Surrogate-model predictions

At the ML-predicted r2SCAN+rVV10 level, P63mc CdBr2(0001) on R-3m RbYS2(0001) shows a work of separation of 0.2 J/m². At the ML-predicted r2SCAN+rVV10 level, TaSi2(10-11) [P6_422] deposited on KTbS2(0001) [R-3m] (remark: this method failed a lab check: work of separation) shows a work of separation of 0.4 J/m². According to ML-predicted r2SCAN+rVV10, CuZn(110) on corundum-structured Al2O3(01−12) (remark: this method failed a lab check: a work of adhesion's change between two substrates) has a work of separation of 1 J/m². According to ML-predicted r2SCAN+rVV10, Ni(111) on corundum-structured In2O3(01−12) (remark: this method failed a lab check: a work of adhesion's change between two substrates) has a work of separation of 2.1 J/m². At the ML-predicted r2SCAN+rVV10 level, CuTe(001) [Pmmn] deposited on RuO2(100) [P4_2/mnm] shows a work of separation of 0.3 J/m². At the ML-predicted r2SCAN+rVV10 level, P4/mmm TiAl(101) on Pm-3m FeNi3(100) shows a work of separation of 5.3 J/m². According to ML-predicted r2SCAN+rVV10, R-3m KLuS2(10-14) on P-421m AgYTe2(100) has a work of separation of 0.3 J/m². According to ML-predicted r2SCAN+rVV10, Hf5Te4(110) [I4/m] deposited on CaHBr(001) [P4/nmm] (remark: this method failed a lab check: work of separation) has a work of separation of 0.3 J/m². According to ML-predicted r2SCAN+rVV10, Be(0001) on SiC(10−10) (4H structure) (remark: this method failed its lab check) has a work of separation of 2.7 J/m². At the ML-predicted r2SCAN+rVV10 level, Fm-3m Rh(110) on Fm-3m Ni(100) shows a work of separation of 4.2 J/m². According to ML-predicted r2SCAN+rVV10, Im-3m Nb(111) on Pmmn RuB2(100) has a work of separation of 4.4 J/m². At the ML-predicted r2SCAN+rVV10 level, Rh(100) [Fm-3m] deposited on MoS2(0001) [P6_3/mmc] (remark: this method failed a lab check: work of separation) shows a work of separation of 2 J/m². At the ML-predicted r2SCAN+rVV10 level, ScGe(111) [Cmcm] deposited on MoSi2(001) [I4/mmm] shows a work of separation of 2.3 J/m². At the ML-predicted r2SCAN+rVV10 level, Fe3O4(100) [Fd-3m] deposited on VTc(110) [Pm-3m] shows a work of separation of 2.8 J/m². At the ML-predicted r2SCAN+rVV10 level, Ir(111) on CoSi(001) (remark: this method has passed no lab check, and failed one on pairs that react) shows a work of separation of 4.1 J/m². According to ML-predicted r2SCAN+rVV10, R-3m RbHoO2(10-11) on Fm-3m Rb2O(111) has a work of separation of 0.5 J/m².